{"compound": "Ir(111) on top of 4H-type SiC(101̄0)", "method": "ML-r²SCAN+rVV10", "remark": "this method failed a lab check", "ideal work of separation [J/m²]": 3.65}
{"compound": "W(110) on top of Ta₂C(011̄1)", "method": "ML-r²SCAN+rVV10", "remark": "this method failed a lab check", "ideal work of separation [J/m²]": 4.85}
{"compound": "Ta(110) on LaAlO3(10−10) (rhombohedral perovskite structure)", "method": "ML-r²SCAN+rVV10", "remark": "this method failed a lab check", "ideal work of separation [J/m²]": 1.84}
{"compound": "Ca(111) on top of BaO-terminated BaZrO₃(001)", "method": "ML-r²SCAN+rVV10", "remark": "this method failed a lab check", "ideal work of separation [J/m²]": 0.79}